Rough figures, taken from calculations and perturbed at random.

Using approximate r2SCAN+rVV10, we find that the work of separation for the fluorite-structured BaF2(110)/Pt(001) interface (remark: this method failed a lab check: a work of adhesion's change between two substrates) is 0.33 J/m².
The segregation energy (from the interior of In0.5Al0.5P) obtained with approximate r²SCAN for Te substituting for P at the In0.5Al0.5P/In0.5Ga0.5P(001) heterointerface (0.78×10¹⁴ atoms/cm²) is -0.2 eV.
In the case of Ti with Cu in solid solution (450 K), the segregation energy at the deepest site from approximate r²SCAN is -0.48 eV.
The short answer is that the approximate r2SCAN+rVV10 with HSE06 band edges conduction offset (film less substrate) for I-42d ZnGeP2(100) on Cm InGa3N4(010) [wurtzite (11-20)] is about -0.06 eV.
The approximate r²SCAN top of the highest hop in which the guest moves for vacancy-assisted diffusion of substitutional F on O sites in rhombohedral LiTaO3 (charge state +3) (remark: The guest and the vacancy have formal charges of one sign, so they may repel, and be kept together only by the definition) is about 0.38 eV.
Applied to a substitutional S impurity at the O site next to a substitutional F impurity at the O site in monoclinic HfO2 (remark: a level of F_O–S_O may be missing), approximate r²SCAN gives the metastable transition level above valence band (+3/+2) as 1.40 eV.
Within the approximate r²SCAN approximation, the upper bound on the migration barrier (within the (1 0 0) plane) for Sn migration by the vacancy mechanism in Al2O3 (C2/m, θ-phase, on Al's site, paired with a vacancy of Al, charge -2) (remark: The r2SCAN search in the smaller supercell gave a path whose top lies 0.3 eV above this path's highest saddle in that same cell) takes the value about 2.91 eV.
The value we adopt for the approximate r²SCAN transition level above valence band (+2/+1) of a substitutional Mn impurity at the Ga site in α-GaN is about 0.77 eV.
What does approximate r2SCAN+rVV10 give for the work of separation of an orthorhombic Zr3AlN(001)/zinc-blende AlSb(110) stack (remark: this method failed a lab check: work of separation)? 1.72 J/m².
The metastable transition level below conduction band (+1/0) for the O self-interstitial in o-HfO2 (Pca2_1), according to approximate HSE06, is about 5.89 eV.
Modelling a substitutional Zn impurity at the Ga site next to a substitutional O impurity at the P site in 3C-GaP with approximate HSE06, one finds that the binding energy (positive if they attract) (between neutral defects) is about 2.47 eV.
